Rough figures, taken from calculations and perturbed at random

HfO2 (Pca21), Y migration by the vacancy mechanism, polar orthorhombic, on Hf's site, paired with a vacancy of Hf, charge -5 | approximate r2SCAN (remark: The r2SCAN search in the smaller supercell gave a path whose top lies 0.7 eV above this path's highest saddle in that same cell; The guest and the vacancy have formal charges of one sign, so they may repel, and be kept together only by the definition) | activation energy for migration (along [0 0 1]) 2.35 eV